Estimated by a model fitted to DFT

3C-Ag (110) covered by α-Co₂Si (100) by ML-estimated r2SCAN+rVV10 => interface separation energy 2.59 J/m²
orthorhombic Ni₂Si (101) covered by fcc Cu (111) by ML-estimated r2SCAN+rVV10 => interface separation energy 3.5 J/m²
cubic InSb (110) covered by orthorhombic SrHfO₃ (001) by ML-estimated r2SCAN+rVV10 => interface separation energy 0.65 J/m²
hexagonal Ba₄Ta₂O₉ (101̄2) covered by rhombohedral NiS (101̄1) by ML-estimated r2SCAN+rVV10 (remark: this method failed a lab check: work of separation) => interface separation energy 0.76 J/m²
orthorhombic LaYO₃ (001) covered by orthorhombic CsCuO (100) by ML-estimated r2SCAN+rVV10 => interface separation energy 0.78 J/m²
cubic Ge (111) covered by cubic Li₂S (111) by ML-estimated r2SCAN+rVV10 => interface separation energy 0.5 J/m²
Ia-3 Dy2O3(110) on Fm-3m SrF2(111) by ML-estimated r2SCAN+rVV10 => interface separation energy 1.05 J/m²
rock salt-structured LiF (001) covered by Ta (110) by ML-estimated r2SCAN+rVV10 (remark: this method failed a lab check: a work of adhesion's change between two substrates) => work of interfacial separation per unit area 0.38 J/m²
cubic LaN (100) covered by B2 NdZn (100) by ML-estimated r2SCAN+rVV10 (remark: this method failed a lab check: work of separation) => interface separation energy 2.17 J/m²
orthorhombic Rh₂S₃ (001) covered by tetragonal Nb₅Se₄ (100) by ML-estimated r2SCAN+rVV10 (remark: this method failed a lab check: work of separation) => interface separation energy 1.5 J/m²
trigonal MgBe₂N₂ (101̄1) covered by cubic HfN (100) by ML-estimated r2SCAN+rVV10 (remark: this method failed a lab check: work of separation) => interface separation energy 0.78 J/m²
monoclinic HfS₃ (001) covered by rhombohedral double perovskite Ba₂BiSbO₆ (112̄0) by ML-estimated r2SCAN+rVV10 => interface separation energy 0.32 J/m²
Ta-ended ε-Fe2N-structured Ta₂N (0001) covered by CuPd (110) by ML-estimated r2SCAN+rVV10 (remark: this method has passed no lab check, and failed one on pairs that react) => work of interfacial separation per unit area 5.05 J/m²
tetragonal Bi₂O₂Se (101) covered by cubic LuS (100) by ML-estimated r2SCAN+rVV10 (remark: this method failed a lab check: work of separation) => interface separation energy 1.62 J/m²
cubic TaC (100) covered by cubic Fe (110) by ML-estimated r2SCAN+rVV10 => interface separation energy 3.11 J/m²
tetragonal Ti₅Se₄ (100) covered by hexagonal Nb₃Se₄ (101̄0) by ML-estimated r2SCAN+rVV10 => interface separation energy 1.62 J/m²